crystal & symmetry & theory & result \\
\hline
strontium fluorapatite (Sr$_5$(PO$_4$)$_3$F) & - & ML-DFT (r2SCAN) & hole mass 11.9 m_0 \\
RbTlCdCl6 & P312 & ML-r2SCAN+rVV10 & hole mass 9.9 m_0 \\
Sr$_3$Be$_2$B$_4$H$_{22}$ & #150 & ML-DFT (r2SCAN) & hole mass 2.50 m_0 \\
Y$_2$UO$_6$ & #71 & ML-DFT (r2SCAN) & hole mass 1.72 m_0 \\
CaMnOSe & #36 & ML-r2SCAN+rVV10, averaged at 300 K & direction-averaged hole mass 3.3 m_0 \\
BeSnN$_2$ & #122 & ML-DFT (r2SCAN) & hole mass 0.90 m_0 \\
UIn$_2$AgMoBr$_{11}$ & #2 & ML-r2SCAN+U & hole mass 3.04 m_0 \\
GeRuTe & #14 & ML-DFT (r2SCAN) & hole mass 0.72 m_0 \\